Surrogate-model predictions

At the surrogate HSE06 level, the nearest-neighbour pair of Mn on the Mo sublattice and substitutional Cl on the S site in molybdenite (MoS2) (P63/mmc) (remark: shallow levels aren't counted) shows a (0/-1) level measured from the valence band maximum of 1.34 eV. According to ML-estimated HSE06, the nearest-neighbour configuration of substitutional P on the O site and interstitial Mn in bixbyite Y2O3 (remark: shallow levels aren't counted) has a 0/-1 level relative to the VBM of 4.28 eV. According to ML-predicted HSE06, the Sc_Ga-Si_O pair in monoclinic Ga2O3 has a Fermi-level-dependent binding energy at mid-gap of -0.03 eV. At the ML-predicted HSE06 level, Ag on Ga's site next to interstitial As in zinc-blende GaAs (F-43m) shows a fixed-charge binding energy (q = -1) of 1.09 eV. According to ML-predicted HSE06, N in interstitial configuration, q = +1 in quartz-type GeO2 has an energy barrier for diffusion (excluding formation) of 1.6 eV. At the estimated HSE06 level, one N atom in an interstitial position as a nearest neighbour of the B_Si substitutional defect in 4H-SiC shows a binding energy of the -1 complex of 1.17 eV. According to ML-predicted HSE06 hybrid DFT, substitutional zinc next to a vanadium interstitial defect in elemental silicon-I has a binding energy (positive if bound) for Zn(Si)^1- + vanadium(i)^1+ -> (Zn(Si)-vanadium(i))^0 of 1.96 eV. According to surrogate HSE06, a complex of As at an O site and Se in place of one O atom in HfZrO4 (Pc) (an ordered alloy) has a binding energy of the pair in charge state -3 of 0.51 eV. According to ML-predicted HSE06, H at an interstitial site as a nearest neighbour of interstitial Cr in anatase TiO2 has a binding energy (positive if they attract) (Fermi level at the host's own trapped hole's level) of -0.38 eV. At the ML-HSE06 level, the Li_Al-Y_Al pair in alpha-Al2O3 (R-3c) shows a neutral binding energy of 0.74 eV. At the ML-HSE06 level, a nearest-neighbor pair of an extra, interstitial Cr atom and an O_Si substitution in alpha-quartz SiO2 (P3221) (remark: shallow levels aren't counted) shows an energy of the +1/0 transition above the valence band top of 3.03 eV. At the estimated HSE06 level, the Si_Ga-V_O complex in crystalline InGaZnO4, with Ga and Zn ordered in rows (remark: shallow levels aren't counted) shows a +3/+1 level, VBM-referenced of 2.45 eV. According to ML-r2SCAN, interstitial Be atoms [0] in zinc-blende ZnTe has a migration barrier of 0.67 eV. At the ML-r2SCAN level, In_C–V_C pair in rock-salt TaC shows a migration barrier of 4.81 eV. At the estimated HSE06 level, the first-neighbour pair formed by substitutional Sn on the Ca site and the B-on-Ca substitution in fluorite CaF2 (remark: shallow levels aren't counted) shows a E(-1/-2) − E_VBM of 8.52 eV. According to surrogate HSE06, iron migration by the interstitial mechanism in In2O3 (Ia-3) (bixbyite, charge +1) has a migration enthalpy of 0.6 eV. At the ML-estimated HSE06 level, C at an interstitial site directly beside C at an interstitial site in wurtzite GaN shows a binding energy (positive if they attract) (C_i(0) + C_i(0) → C_i–C_i(0)) of 2.86 eV. At the surrogate HSE06 level, Mn on Al's site next to Sn on Al's site in wurtzite AlN shows a binding energy of the complex formed via Mn_Al(-1) + Sn_Al(-1) → Mn_Al–Sn_Al(-2) of -0.21 eV. According to surrogate r2SCAN, diffusing Ag interstitials carrying total charge +2 in rock-salt MgO has a rate-limiting migration barrier of 1.02 eV. At the surrogate HSE06 level, the nearest-neighbour configuration of a single P atom replacing Si and substitutional Be on the Si site in β-Si3N4 shows an energy lowering upon pairing, Be_Si(0) + P_Si(+1) → Be_Si–P_Si(+1) of 0.4 eV. According to ML-predicted HSE06, a nearest-neighbor pair of a C interstitial and an Au atom occupying a C site in cubic diamond (C) (remark: shallow levels aren't counted) has a +1/0 level, VBM-referenced of 1.78 eV. According to ML-predicted HSE06, Ca at a site normally held by Sc paired with one Re atom in place of a host Sc atom at nearest-neighbour distance in bixbyite Sc2O3 (remark: shallow levels aren't counted) has a ε(+1/0) referenced to the valence band edge of 3.35 eV. According to ML-estimated DFT-HSE06, a pair made of vanadium at an interstitial site and Ga-site Be in CuAu-I ordered As₂GaIn (P-4m2) (ordered alloy) (remark: shallow levels aren't counted) has a (2+/+) thermodynamic transition level above the valence band edge of 0.33 eV. According to ML-HSE06, the Ge_Cu-La_Cu pair in cuprite (Cu2O) has a reaction energy gain for Ge_Cu(+1) + La_Cu(+1) → Ge_Cu–La_Cu(+2) of -0.02 eV. According to ML-HSE06, P occupying one Hf site next to a vacant O site in monoclinic HfO2 has an energy released by the reaction P_Hf(-1) + v_O(0) → P_Hf–v_O(-1) of 1.23 eV. At the ML-predicted HSE06 level, the In interstitial [+1] in ZnSe (F-43m) (zinc-blende) shows an activation energy for migration of 0.95 eV. At the ML-estimated HSE06 level, a Ti_In substitution paired with interstitial In in zinc-blende InP (remark: shallow levels aren't counted) shows a CBM-referenced depth of ε(+2/+1) of 0.68 eV. At the ML-estimated HSE06 level, a nearest-neighbor pair of a Na atom at an interstitial site and Ti at a Be site in bromellite (BeO) shows a E_B (neutral) of 1.53 eV. According to ML-HSE06, the 1NN complex of one K atom in place of a host Si atom with Sb occupying one Si site in SiGe, ordered as zinc blende (the real alloy is random) has a binding energy (positive if they attract) (K_Si(0) + Sb_Si(+1) → K_Si–Sb_Si(+1)) of 0.16 eV. According to estimated r2SCAN, the Lu_Ti–V_Ti complex in TiC (rock-salt) has an activation energy for migration of 5.18 eV. According to surrogate r2SCAN, interstitial C atoms in charge state +2 in La2O3 (P-3m1) (hexagonal) has a migration barrier of 1.41 eV. At the estimated HSE06 level, substitutional Be on the Sr site adjacent to an interstitial C atom in tetragonal SrTiO3 shows a binding energy evaluated at the conduction band's bottom of 1.43 eV.